Estimates for ideal, clean interfaces

compound, method, remark, ideal work of separation [J/m2]
P6₃/mmc AuSn(10-11) covered by P4/mmm CoPt(001), surrogate r2SCAN+rVV10, -, 3.26
R-3m KErTe₂(0001) covered by Cmcm CrB(010), surrogate r2SCAN+rVV10, this method failed a lab check: work of separation, 0.48
Re(0001)/B-terminated MgB₂(0001), surrogate r2SCAN+rVV10, "this method has passed no lab check, and failed one on pairs that react", 6.03
P6₃/mmc Ti(10-10) covered by P4/nmm ZrSiS(001), surrogate r2SCAN+rVV10, -, 2.69
P4/mmm CuAu(101) covered by Pm-3m PdCu₃(100), surrogate r2SCAN+rVV10, -, 3.06
C2/m ZnV₂O₆(001) covered by I-42d CuGaSe₂(101), surrogate r2SCAN+rVV10, -, 0.32
F-43m TmNiSb(100) covered by Fd-3m HfW₂(111), surrogate r2SCAN+rVV10, this method failed a lab check: work of separation, 3.55
CuPd(110)/CdF₂(111), surrogate r2SCAN+rVV10, this method failed a lab check: a work of adhesion's change between two substrates, 0.83